ML estimates (not first-principles results)

Compound; Theory; Remark; Work of separation [J/m²]
AgGaS2(110) (I-42d)/Si2N2O(010) (Cmc2_1); ML-r2SCAN+rVV10; this method failed a lab check; 1.33
RbCl(100) (Fm-3m)/ZnS(110) (F-43m); ML-r2SCAN+rVV10; this method failed a lab check; 0.22
SrTiO3(100) (Pm-3m)/Y2MoO6(010) (C2/c); ML-r2SCAN+rVV10; this method failed a lab check; 1.70
I4/mmm WSi2(001) on P6/mmm ThIr5(0001); ML-r2SCAN+rVV10; this method failed a lab check; 5.53
Ba2ZnO3(001) (C2/c)/SiGe(110) (F-43m); ML-r2SCAN+rVV10; this method failed a lab check; 1.57
Nb3Au(100) (Pm-3n)/Cu2SiSe3(010) (Cc); ML-r2SCAN+rVV10; this method failed a lab check; 2.75
V2B3(010) (Cmcm)/AgCoO2(10-12) (P6_3/mmc); ML-r2SCAN+rVV10; this method failed a lab check; 3.83
RuP2(001) (Pnnm)/ZnTe(100) (F-43m); ML-r2SCAN+rVV10; this method failed a lab check; 1.33
Bi2MgO6(100) (P4_2/mnm)/CdS(100) (F-43m); ML-r2SCAN+rVV10; this method failed a lab check; 1.70
Ia-3 La2O3(110) on P63/mmc CrSb(10-10), fit 2; ML-r2SCAN+rVV10; this method failed a lab check; 0.86
Bi2SiO5(100) (Cmc2_1)/Cu2CdGeTe4(001) (I-42m); ML-r2SCAN+rVV10; this method failed a lab check; 0.56
Co2MnSn(111) (Fm-3m)/YMg(100) (Pm-3m); ML-r2SCAN+rVV10; this method failed a lab check; 3.82
P63/mmc Ti2GaC(0001) on F-43m BAs(110); ML-r2SCAN+rVV10; this method failed a lab check; 3.74
HfRu(100) (Pm-3m)/SrPd5(10-10) (P6/mmm); ML-r2SCAN+rVV10; this method failed a lab check; 4.71
P21/c XeF3(010) on I41/a CaMoO4(001); ML-r2SCAN+rVV10; this method failed a lab check; 0.41
Bi3Se4(0001) (R-3m)/PtGe(001) (Pnma); ML-r2SCAN+rVV10; this method failed a lab check; 0.83
YRh2(111) (Fd-3m)/W(110) (Im-3m); ML-r2SCAN+rVV10; this method failed a lab check; 4.18
Fm-3m SrF2(110) on Fm-3m MgS(100); ML-r2SCAN+rVV10; this method failed a lab check; 0.65
ZrSe2(0001) (P-3m1)/TeO3(01-12) (R-3c); ML-r2SCAN+rVV10; this method failed a lab check; 0.70
ScAuSn(100) (F-43m)/AlInP2(100) (P-4m2) [zincblende (110)]; ML-r2SCAN+rVV10; this method failed a lab check; 1.32
VFeSb(110) (F-43m)/Nb5N6(0001) (P6_3/mcm), coincidence cell 4; ML-r2SCAN+rVV10; this method failed a lab check; 2.57
R-3m GaGeTe(0001) on Imm2 Cu2SnTe3(101); ML-r2SCAN+rVV10; this method failed a lab check; 0.23
Ge(100) (Fd-3m)/ZnS(110) (F-43m); ML-r2SCAN+rVV10; this method failed a lab check; 0.91
Fm-3m CaSe(100) on P3221 SiO2(01-11), fit 2; ML-r2SCAN+rVV10; this method failed a lab check; 1.23
C2/c BiVO4(010) on P63/mmc WSe2(0001); ML-r2SCAN+rVV10; this method failed a lab check; 0.33
NbB2(0001) (P6/mmm)/Si(110) (Fd-3m); ML-r2SCAN+rVV10; this method failed a lab check; 4.25
C2/m AlNbO4(20-1) on I-42d CuInS2(110); ML-r2SCAN+rVV10; this method failed a lab check; 0.62
Sc2O3(100) (Ia-3)/PbZrO3(100) (Pbam); ML-r2SCAN+rVV10; this method failed a lab check; 1.51
Al(111) (Fm-3m)/LiTaO3(11-20) (R3c); ML-r2SCAN+rVV10; this method failed a lab check; 1.20
Fm-3m Pt(110) on R-3m Cs2O(0001); ML-r2SCAN+rVV10; this method failed a lab check; 0.97
Ta(110) (Im-3m)/ZnAl2S4(110) (Fd-3m), coincidence cell 2; ML-r2SCAN+rVV10; this method failed a lab check; 2.21
PdCoO2(01-15) (R-3m)/TaB(111) (Cmcm), coincidence cell 3; ML-r2SCAN+rVV10; this method failed a lab check; 3.89